ML estimates (not simulated directly)

According to ML-r2SCAN meta-GGA, Cu3 Ga9 Ge1 Mn1 O22 (Pmmm, No. 47) has a largest atomic moment of 2.9 μB.